# Properties predicted by machine learning for materials that may not exist (not calculations)

Task: estimate the ML-DFT (r2SCAN) result for O5Rh2Zn in I4/mmm.
Answer: hydrostatic bulk modulus 175 GPa

Task: estimate the ML-DFT (r2SCAN) result for NbNi6As3Pt15Se11 in P4/mmm.
Answer: highest plasma frequency 2.84 eV

Q: What does ML-r2SCAN+rVV10 give for RbInZn2Se4 in I222?
A: The electron density of states mass is 0.218 m_e.

Task: estimate the ML-DFT (r2SCAN) result for Sr5GdAl3Sn in P2/m (remark: probably metallic, and in good metals electrons carry most of the heat).
Answer: minimum lattice thermal conductivity 0.431 W/(m K)

Task: estimate the ML-r2SCAN+rVV10 result for RhAu2Bi2P2 in C2/m.
Answer: interband ε2 (1 eV) 31.2

Task: estimate the ML-r2SCAN+U+rVV10 result for ZnTiI6 in P-31m.
Answer: hole density of states mass 2.33 m_e

Task: estimate the ML-DFT (r2SCAN) result for Sn2Pt2Si in C2/c.
Answer: Young's modulus 109 GPa

Task: estimate the ML-DFT (r2SCAN) result for Cs2ZnGeS4 in Pc (at 300 K).
Answer: four phonon percent of heat carrying phonons scattering 16.6